Estimates, from a fitted model

# ML-estimated thermal conductivity [W/(m K)]
KAg3S2, 0.47
Cs2Gd2Hg5Te3Se6, 0.35
AgTl0.8Rb0.2I2, 0.20
NiAs3, 16
La2SnS5, 1.3
BaSnAs2, 1.7
As2CaSrZn, 1.8
Gd3TaO7, 1.2
Ni2As, 14
LiLa6Mg24BiSb, 3.8
OsSi4Ga4, 5.8
ErP2Pd, 12
Cs3VO4 (I-43m), 0.9
Ir0.82Re0.18, 80
HfCoO, 12
KGaTe2, 1.3
Cd0.67Sr0.33F2, 2.1
Li0.81Ag0.19InSe2, 2.2
Ge12Se, 12
selenium tetrafluoride (SeF4) (#15), 1.3
Mn2CoO5, 4.9
K2TiI6, 0.49
BeMoN2, 58